compound, method, remark, "Φ_m,eff [eV]"
La3Nb on amorphous HfO2, ML-r2SCAN, a learned potential made the glass; this method failed a lab check, 3.29
"a-HfO2/crystalline Ta3Os interface, with 7 interfacial O atoms per nm²", ML-r2SCAN, a learned potential made the glass; this method failed a lab check, 4.08
"a-HfO2/ReNb interface, with 7 interfacial O atoms per nm²", ML-r2SCAN, a learned potential made the glass; this method failed a lab check, 4.24
a-HfSiO4/Ga interface, ML-r2SCAN, a learned potential made the glass; this method failed a lab check, 4.26
a-Al2O3/crystalline HfOsN2 interface, ML-r2SCAN, a learned potential made the glass; this method failed a lab check, 4.70
a-HfSiO4/crystalline Ru3Ta interface, ML-r2SCAN, a learned potential made the glass; this method failed a lab check, 4.55
a-SiO2/Mo3Ru interface, ML-r2SCAN, a learned potential made the glass; this method failed a lab check, 4.10
"a-ZrO2/crystalline La interface, with 7 interfacial O atoms per nm²", ML-r2SCAN, a learned potential made the glass; this method failed a lab check, 3.50
"a-Al2O3/largely disordered BeW interface, with 2 interfacial O atoms per nm²", ML-r2SCAN, a learned potential made the glass; this method failed a lab check, 4.19
a-HfSiO4/Pd interface, ML-r2SCAN, a learned potential made the glass; this method failed a lab check, 5.17
In3Sn on amorphous HfO2 with 4.5 O/nm² between them, ML-r2SCAN, a learned potential made the glass; this method failed a lab check, 4.69
crystalline Ti3HfN4 on amorphous Al2O3, ML-r2SCAN, a learned potential made the glass; this method failed a lab check, 3.27
"a-HfO2/largely disordered TaY interface, with 4.5 interfacial O atoms per nm²", ML-r2SCAN, a learned potential made the glass; this method failed a lab check, 3.40
largely disordered Zr3Hf on amorphous ZrO2, ML-r2SCAN, a learned potential made the glass; this method failed a lab check, 3.60
a-Al2O3/Ca3Cu interface, ML-r2SCAN, a learned potential made the glass; this method failed a lab check, 3.28
a-ZrO2/crystalline PtMg interface, ML-r2SCAN, a learned potential made the glass; this method failed a lab check, 3.96
a-ZrO2/Sn3Pt interface, ML-r2SCAN, a learned potential made the glass; this method failed a lab check, 4.27
a-ZrO2/Pd3Mo interface, ML-r2SCAN, a learned potential made the glass; this method failed a lab check, 4.57
a-Al2O3/RuCd interface, ML-r2SCAN, a learned potential made the glass; this method failed a lab check, 3.90
"a-Al2O3/Pt3Os interface, with 2 interfacial O atoms per nm²", ML-r2SCAN, a learned potential made the glass; this method failed a lab check, 5.51
a-Al2O3/crystalline Os3Ru interface, ML-r2SCAN, a learned potential made the glass; this method failed a lab check, 4.93
a-HfO2/Pt3Ag interface, ML-r2SCAN, a learned potential made the glass; this method failed a lab check, 4.72
a-Al2O3/Nb3Ba interface, ML-r2SCAN, a learned potential made the glass; this method failed a lab check, 3.29
a-SiO2/Ga3Mo interface, ML-r2SCAN, a learned potential made the glass; this method failed a lab check, 4.25